Estimated by a model fitted to DFT

| compound | theory | remark | work of separation [J/m²] |
|---|---|---|---|
| Fe(111) on a Mo3Si(111) substrate | ML-estimated r²SCAN+rVV10 | - | 5.35 |
| TiAlN2(110) [rock salt (100)] on a cubic GeTe(100) substrate | ML-estimated r²SCAN+rVV10 | this method failed a lab check: work of separation | 1.26 |
| MgPd(100) on a NaI(100) substrate | ML-estimated r²SCAN+rVV10 | this method failed a lab check: work of separation | 0.85 |
| MnAl(201) on a LiNbO2(0001) substrate | ML-estimated r²SCAN+rVV10 | this method failed a lab check: work of separation | 1.23 |
| Pnnm CrB4(101) on I4/mmm Ba2HfS4(001) | ML-estimated r²SCAN+rVV10 | this method failed a lab check: work of separation | 0.9 |
| P4/mmm TiAl(110) on P63/mmc Al5C3N(0001) | ML-estimated r²SCAN+rVV10 | this method failed a lab check: work of separation | 1.66 |
| TiC(100) on a RuAl(100) substrate | ML-estimated r²SCAN+rVV10 | - | 5.54 |
| Fe(111) on an YSi(111) substrate | ML-estimated r²SCAN+rVV10 | - | 3.13 |
| P63/mmc Be(0001) on P42/mnm MnF2(101) | ML-estimated r²SCAN+rVV10 | this method failed a lab check: work of separation | 0.92 |
| ScPd3(110) on a NbSi2(10-10) substrate | ML-estimated r²SCAN+rVV10 | - | 4.67 |
| I4/mmm Bi2O2Se(101) on I41/amd BaCu2O2(112) | ML-estimated r²SCAN+rVV10 | - | 0.81 |
| P213 PdGa(110) on Fm-3m AgCl(110) | ML-estimated r²SCAN+rVV10 | this method failed a lab check: work of separation | 1.27 |
| ZrB2(0001) on an Ir(100) substrate | ML-estimated r²SCAN+rVV10 | - | 6.91 |
| SrAg5(0001) on a SmRh(111) substrate | ML-estimated r²SCAN+rVV10 | - | 2.24 |
| LaRh(010) on a Co2MnAl(100) substrate | ML-estimated r²SCAN+rVV10 | - | 3.02 |
| CaMg2N2(0001) on a SbI3(0001) substrate | ML-estimated r²SCAN+rVV10 | - | 0.43 |